Rough figures, taken from calculations and perturbed at random

When a N–F defect pair (N(i)–F(O)) in monoclinic HfO2 in P2_1/c is calculated with approximate HSE (remark: F_O–N_i can rearrange into a lower defect; N_i can rearrange into a lower defect), the binding energy for F(O)^{+1} + N(i)^{+3} → (F(O)–N(i))^{+4} (> 0 is attractive) is -0.59 eV.